Surrogate-model predictions

[estimated HSE06 hybrid DFT] In2O3 in Ia-3, Pd migration by the interstitial mechanism, bixbyite, charge +1: migration barrier = 0.65 eV
[surrogate r2SCAN meta-GGA] rutile GeO2, P diffusing interstitially, 1+ charge state: migration barrier = 1.04 eV